Machine-learning estimates, not calculations

bixbyite In2O3 (Ia-3), Li on In's site next to a vacancy of O
functional: estimated HSE06
remark: shallow levels aren't counted
E(+/2+) - E_VBM: 0.37 eV

C (Fd-3m), B on C's site next to Si on C's site
functional: estimated HSE06
remark: shallow levels aren't counted
E(−/0) - E_VBM: 1.66 eV

quartz (SiO2) (P3221), zirconium-strontium pair (Zr_Si–Sr_Si)
functional: ML-predicted HSE06
binding energy of the complex (positive if bound) for (Sr_Si–Zr_Si)•• formed from Sr_Si•• + Zr_Si×: 0.71 eV

α-Al2O3 (R-3c), interstitial Be next to interstitial Cu
functional: ML-HSE06
binding energy of the complex (positive if bound) for (Be_i–Cu_i)• formed from Be_i× + Cu_i•: 0.97 eV

hafnium oxide HfO2 (Pca21), phosphorus-carbon pair (P_Hf–C_Hf)
functional: surrogate HSE06
binding energy of the complex (positive if bound) for Fermi level at the host's own trapped hole's level: 1.02 eV

β-Ga2O3 (C2/m), Ca on Ga's site next to P on Ga's site
functional: ML-HSE06
remark: shallow levels aren't counted
E(−/+) - E_VBM: 4.04 eV

4H-SiC, carbon-gold pair (C_i–Au_Si)
functional: ML-predicted HSE06
remark: shallow levels aren't counted
E(−/0) - E_VBM: 1.67 eV

ordered Hf0.5Zr0.5O2 (Pc), zirconium-scandium pair (Zr_Hf–Sc_Hf), an ordered alloy
functional: ML-estimated HSE06
binding energy of the complex (positive if bound) for EF = Ev + Eg/2: 0.03 eV